According to ML-r²SCAN, Sc7Ag2Ir14Pt (P63/mmc) has an elastic stiffness constant C11 of 360 GPa.